Estimates, from a fitted model

For each compound: ML-estimated shear modulus [GPa]; ML-estimated volume per atom [Å³]; ML-estimated energy of formation [eV per atom]; ML-estimated Young modulus [GPa]
Tb₂Cu₂O₅ is 51, 13.2, -2.52, 139
KSbTe₂ (Fm-3m) is 13.8, 35, -0.56, 34.7
TmMg₄Si₂ is 51, 21, -0.36, 117
ZnTiPd₂Sb₂ is 38.4, 19.4, -0.60, 103
MnMo₂O₅ is 61, 11.5, -2.05, 160
ZrTiV is 27.7, 18.3, -0.04, 73
BaNb₂F₁₂ (C2) is 14.6, 15.0, -3.44, 36.4
potassium tetrafluoroiodate(III) is 8.6, 18.5, -2.00, 22.2
SrNi2As1.9P0.1 (I4/mmm) is 31.6, 18.2, -0.70, 80
Ba9OsBr6O26 is 20.6, 17.2, -1.70, 53
Sn0.9C0.1N2 is 89, 11.9, 0.23, 219
Sr₄MnRe₂S₁₂ is 20.5, 23, -1.30, 51
Ba₀.₄₂Ni₄As₆.₂Sn₅.₈ is 48.1, 20, -0.29, 123
Ca₂Fe₈O₁₃ is 64, 10.6, -1.96, 172
Ca₂Os₃F₁₆ is 15.2, 14.7, -2.49, 38.2
Mg1.21Cd0.79GeO4 (Pnma) is 55, 11.9, -2.28, 141
LiSm₂TiBi₂ is 33.2, 25, -0.73, 81
Ti₆MnSiC₄ is 129, 11.9, -0.85, 312
SbBr₂.₉₄Cl₀.₀₆ is 6.2, 34, -0.64, 15.8
Al₂Cr₃Si₃I₁₂ is 8.2, 35, -0.53, 20.9
Mg₂Si₀.₇₈₂₁Ge₀.₀₀₇₉Sn₀.₂Sb₀.₀₁ is 44.2, 22, -0.24, 100
Ho₂Ni₁.₇₈Zn₀.₆In₀.₄ (P4/mbm) is 35.5, 19.4, -0.49, 97
titanium diarsenide is 79, 16.8, -0.71, 191
SP₂ is 9.6, 24, -0.21, 23.5